Values estimated by a neural network (not simulated directly).

C6H12MnO14Mo2 (P-1) by ML-r2SCAN+U+rVV10 -> Poisson ratio 0.287
Zn2Rh3Ni3 (Pmmm) by ML-r2SCAN meta-GGA -> Poisson ratio 0.327